# Estimates from a network trained on simulations for materials that may not exist (not simulated directly)

We ran ML-r²SCAN+rVV10 on P4/nmm Bi2OS2(001)/Fm-3m SrS(100), fit 2 (remark: this method failed a lab check) and found that its work of interfacial separation is 0.49 J m⁻². When AlIn5O4 in R-3m is calculated with ML-r²SCAN, the formation energy is -1.50 eV per atom. We ran ML-HSE on Sn4Sr4O11 in P1 and found that its predicted E_g is 1.83 eV. When N_P in IrPTe in Pbca is calculated with ML-HSE (remark: further charges may be stable), the (0/-) level relative to the valence band maximum is 1.34 eV. We ran ML-r²SCAN on SnGaCu6 in Pmm2 and found that its predicted E_g is 0.00 eV. When amorphous B61Se39 (2.172 g/cc) is calculated with ML-r²SCAN (remark: a learned potential made the glass), the low-frequency dielectric constant is 11.2. We ran ML-HSE06 with spin–orbit coupling on the junction between Si1−xGex (x = 0.34375) and Si1−xGex (x = 0.71875) on a (110) GaAs substrate (remark: this method failed a lab check) and found that its hole barrier from Si0.65625Ge0.34375 into Si0.28125Ge0.71875 is -0.21 eV. When a P4/nmm BaHfN2(001)/Fd-3m ZnGa2O4(110) stack is calculated with ML-r²SCAN+rVV10 with HSE06 band edges, the hole barrier from BaHfN2 into ZnGa2O4 is 3.65 eV.